Surrogate-model predictions

ZrGe2(021)/PdTe(10-10)
functional: surrogate r²SCAN+rVV10
work of separation: 1.35 J/m²

Pm-3m Ni3Si(110) on Ia-3 In2O3(110)
functional: surrogate r²SCAN+rVV10
remark: this method failed a lab check: work of separation
work of separation: 2.96 J/m²

Ta4AlC3(0001)/HgPo(110)
functional: surrogate r²SCAN+rVV10
work of separation: 2.68 J/m²

SrCl2(110)/BaZrO3(110)
functional: surrogate r²SCAN+rVV10
work of separation: 0.82 J/m²

P63mc PbI2(0001) [4H polytype] on P-6m2 InSe(0001)
functional: surrogate r²SCAN+rVV10
work of separation: 0.16 J/m²

Hf5Te4(110)/Mo2B(101)
functional: surrogate r²SCAN+rVV10
work of separation: 2.71 J/m²

fcc Co(111)/TaRu(111)
functional: surrogate r²SCAN+rVV10
work of separation: 4.28 J/m²

NiB(010)/SrNbO3(010)
functional: surrogate r²SCAN+rVV10
work of separation: 2.33 J/m²